# Predictions of a model fitted to DFT for real and hypothetical materials

formula; symmetry; case; method; remark; result
SnGa₂MgN₄; No. 121; -; ML-evGW0; -; predicted band gap 2.80 eV
TiAl(101) on Ni2B(101) (CuAl2 structure); -; -; ML-r2SCAN+rVV10; this method failed a lab check; work of separation W_sep 4.50 J/m²
YCu6Al6; Immm; (100) surface; an ML model of the study of adsorption in HSE06+D4 (starting from r2SCAN's structures); -; H* adsorption energy ΔE_ads (hybrid DFT, HSE06+D4) -0.73 eV
NdCrCo₂Ge₂Os; No. 11; -; ML-DFT (r2SCAN); -; bulk resistivity at room temperature 82 uOhm cm
Bi₂Sr₉Te₆; No. 1; temperature: 300; ML-r2SCAN+rVV10; -; average lattice thermal conductivity κ_L at 300 K without isotope scattering (Boltzmann transport equation, r2SCAN) 1.50 W/(m K)
Al₂ReW₈As₆; No. 107; -; ML-DFT (r2SCAN); -; predicted band gap 0.00 eV
glassy Ge₉S₄Sb₄₈Te₃₉; -; -; ML-r2SCAN+rVV10; a learned potential made the glass; E 24.2 GPa
Hf-terminated SrHfO₃(101) covered by Pb(001); -; -; ML-r2SCAN+rVV10 with HSE06 band edges; -; n-SBH 2.58 eV
HfNi₂Si₂/diamond(111) Schottky junction; -; -; ML-r2SCAN with HSE06 band edges; this method failed a lab check; n-SBH 4.30 eV
glassy Y₀.₈₂Zn₀.₁₈O₁.₄₁; -; -; ML-r2SCAN+rVV10; a learned potential made the glass; formation energy relative to the pure elements -3.47 eV atom⁻¹
CdHg₂Te₂S; No. 36; Laᵢ defect; an ML model of the study of a defect (r2SCAN+rVV10, against HSE06's band edges); further charges may be stable; defect formation energy E_f (E_F at midgap, most favorable chemical potentials) 1.74 eV
rutile-type SiO₂(100) covered by Pt(111); -; -; ML-r2SCAN+rVV10 with HSE06 band edges; -; n-SBH 3.26 eV